Surrogate-model predictions

Ag (Fm-3m), vacancy-mediated Au diffusion, fcc, on Ag's site, paired with a vacancy of Ag by estimated r2SCAN → migration barrier 0.69 eV